Surrogate-model predictions for possibly hypothetical materials

DyFe2Co3 [P63mc, #186]; ML-r²SCAN; bare plasma frequency ω_pl: 3.37 eV
InFe4Ni3Pt3(01-12) surface [P-3m1, #164]; ML-r²SCAN; surface energy σ: 1.74 J m⁻²